Neural-network predictions for real and hypothetical materials (not first-principles results)

[ML-r2SCAN with spin–orbit coupling] K2ZnFeAgGeO6 (P-1): conduction band spin-splitting energy = 0.0 meV
[ML-r2SCAN with spin–orbit coupling] barium zirconium selenide (Cc, monoclinic): conduction band spin-splitting energy = 0.2 meV
[ML-r2SCAN with spin–orbit coupling] Rb2LiGaF6 (Fm-3m, cubic): conduction band spin-splitting energy = 0.0 meV
[ML-r2SCAN with spin–orbit coupling] Tl2SiAs2S6 (P-3, trigonal): conduction band spin-splitting energy = 0.0 meV
[ML-r2SCAN with spin–orbit coupling] C10H9ClN4O (P-1, triclinic): conduction band spin-splitting energy = 0.0 meV
[ML-r2SCAN with spin–orbit coupling] KCuPtS5 (P21/m): conduction band spin-splitting energy = 0.0 meV
[ML-r2SCAN with spin–orbit coupling] Pd12H18I2O4 (P2_1, monoclinic): conduction band spin-splitting energy = 5.7 meV
[ML-r2SCAN with spin–orbit coupling] C6H2O2F4 (P21/c): conduction band spin-splitting energy = 0.0 meV
[ML-r2SCAN with spin–orbit coupling] AlIn7GeAsSe11 (P1, triclinic): conduction band spin-splitting energy = 0.1 meV
[ML-r2SCAN with spin–orbit coupling] AgSb2Se3F (P2_1/m, monoclinic): conduction band spin-splitting energy = 0.0 meV
[ML-r2SCAN with spin–orbit coupling] Se14H19NO2 (P2_1, monoclinic): conduction band spin-splitting energy = 2.3 meV
[ML-r2SCAN with spin–orbit coupling] Al14H15Br3OS (P2_1, monoclinic): conduction band spin-splitting energy = 0.3 meV